Approximate values: calculated results with some random noise added.

The approximate r²SCAN data give the energy of segregation from the silicon interior to the interface for Cu_i at the Ge/Si(110) heterointerface (0.8·10¹⁴ at./cm²) (remark: another sort of site lies lower) as about 0.04 eV.
Approximate r²SCAN predicts the migration energy along [0 0 1] for Sn_{i} diffusion in β-gallium oxide (C2/m, No. 12, +4 charge state) (remark: r2SCAN's barrier changed by +0.36 eV from the smaller supercell to the larger, so it may not be converged in the cell's size; In r2SCAN a form with the displaced host atom further from the guest, or the host further rearranged, lies up to 0.5 eV below the lowest compact form) to be about 1.5 eV.
Applied to an arsenic vacancy complexed with a tellurium-for-arsenic substitution (V_{As}–Te_{As}) in cubic gallium arsenide (remark: the host may rearrange around Te_As–v_As(0); Te_As–v_As can rearrange into a lower defect; v_As can rearrange into a lower defect), approximate HSE gives the binding energy of the complex for neutral pair from neutral constituents (isolated defects minus complex) as 1.51 eV.
Note that the approximate HSE (0/+) CTL below the CBM for a silicon-for-aluminum substitution complexed with a calcium-for-aluminum substitution (Si_{Al}–Ca_{Al}) in w-aluminum nitride is about 5.11 eV.
Within the approximate HSE approximation, the binding energy of the complex for neutral pair from neutral constituents (isolated defects minus complex) for Sn on Ga's site next to interstitial H in InGaZnO4 (P2/m, an ordered alloy) takes the value about 0.08 eV.
